Output of a DFT surrogate for known or invented materials.

At the ML-r²SCAN level, the (01-11) surface of Sc₄Al₂O₉ (space group P-3c1) shows an ionization energy of 6.14 eV.
At the ML-r²SCAN level, the (1 1 0) surface of Tl₄TiO₃S (space group P2₁/m) shows an ionization energy of 4.93 eV.
According to ML-r2SCAN+rVV10, the (10-14) surface of MgSb(BF4)2F3 (space group R3) has an ionization energy of 8.60 eV.
At the ML-r²SCAN level, the (1 1 0) surface of Tl₄HfO₄ (space group I-4) shows an ionization energy of 5.09 eV.
According to ML-r2SCAN+rVV10, the (10-10) surface of LaYH₂I₄ (space group P-6m2) has an ionization energy of 6.20 eV.
At the ML-r2SCAN+rVV10 level, the (0001) surface of Bi2MgS4 (space group R-3m) shows an ionization energy of 6.53 eV.
According to ML-r²SCAN, the (0 0 1) surface of Zn₂HfGeO₆ (space group Pbca) has an ionization energy of 6.87 eV.
At the ML-r2SCAN+U level, the (1 0 0) surface of Ge₂MoO₆ (space group Pbcn) shows an ionization energy of 6.40 eV.
At the ML-r2SCAN+rVV10 level, the (0 0 1) surface of LiLuBr₄ (space group P2/m) shows an ionization energy of 7.45 eV.
At the ML-r²SCAN level, the (0 0 1) surface of SrAl₃GaAs₄ (space group Pm) shows an ionization energy of 3.84 eV.
At the ML-r²SCAN level, the (010) surface of InGa7N8 (space group Cm) shows an ionization energy of 5.71 eV.
According to ML-r²SCAN, the (1 -2 4) surface of KAl₂SbO₆ (space group P1) has an ionization energy of 5.70 eV.
At the ML-r²SCAN level, the (0 1 0) surface of BaLa₂BeO₅ (space group P2₁/c) shows an ionization energy of 4.53 eV.
At the ML-r²SCAN level, the (0 0 1) surface of Zn₉O₈Cl₂ (space group P-4m2) shows an ionization energy of 7.30 eV.
According to ML-r²SCAN, the (110) surface of HVN2 (space group I-42d) has an ionization energy of 5.82 eV.
At the ML-r²SCAN level, the (11-20) surface of Be₂ZnN₂ (space group P6₃cm) shows an ionization energy of 5.05 eV.